Formula & Space group & Theory & Energy separation to the next valence band of the same spin [eV] \\
\hline
TiV4O12 & C2 & ML-r²SCAN+U & 0.05 \\